Properties predicted by machine learning for possibly hypothetical materials

KSn(NO3)Br2 [P63/mmc]; ML-r²SCAN+rVV10, averaged at 300 K; average effective mass of holes 4 mₑ
cubic cadmium aluminate [Fd$\bar{3}$m], temperature: 300; ML-r²SCAN; lattice contribution to the thermal conductivity at 300 K (directional average, single isotope per element, r2SCAN + BTE) 13 W/mK
tetragonal VRuAu [P4/nmm]; ML-r²SCAN+rVV10; formation energy per atom -0.2 eV/atom
tetragonal K$_2$NaCr$_2$InO$_6$ [I$\bar{4}$]; ML-r²SCAN+U; rigidity modulus 30 GPa
orthorhombic NaGe$_3$AsP$_2$ [Pmc2$_1$], O$_{P}$; ML-HSE06 (remark: further charges may be stable); (1-/0) charge transition level above the VBM 0.9 eV
orthorhombic CsRbNaVO$_4$ [Pbam]; ML-r²SCAN; estimated VBM–CBM gap 4.4 eV
orthorhombic ScFeCo$_3$Rh$_3$ [Cmce]; ML-r²SCAN; rigidity modulus 77 GPa
rhombohedral bismuth orthoborate [R3c], O$_{i}$; ML-HSE06 (remark: further charges may be stable); (0/1+) charge transition level above the VBM 0.7 eV
SrCuTi4O10 [P4/ncc], Sr migration by the vacancy mechanism, charge: 2, path: the easiest; ML-r²SCAN on a learned potential's paths; migration barrier 3.9 eV
orthorhombic YZrGe$_2$ [Cmcm], v$_{Zr}^{0}$, at the Zr-rich extreme; ML-r²SCAN; defect formation enthalpy ΔH$_f$ 3.0 eV
HfSb on amorphous SiO2; ML-r²SCAN (remark: a learned potential made the glass; this method failed a lab check); effective work function (EWF) 4.3 eV
rhombohedral Au$_2$NiHfO$_6$ [R3]; ML-HSE06; estimated VBM–CBM gap 2.6 eV